Estimated by a model fitted to DFT

* 4H-SiC, single O interstitial and one Sn atom in place of a host C atom side by side: estimated HSE06 (remark: shallow levels aren't counted) position of the 0/-2 level above the VBM 2.45 eV
* monoclinic HfO2 (P21/c), nearest-neighbor pair of interstitial F and Li in place of one Hf atom: ML-predicted HSE06 binding energy for all-neutral constituents 0.63 eV
* α-quartz SiO2 (P3221), C at a site normally held by O immediately neighbouring the Cr_i defect: surrogate HSE06 Fermi-level-dependent binding energy at the conduction band's bottom 0.79 eV
* diamond cubic Si (Fd-3m), Sr on Si's site next to interstitial Co: ML-estimated HSE06 binding energy of the complex formed via Sr_Si(-1) + Co_i(+1) → Sr_Si–Co_i(0) 1.09 eV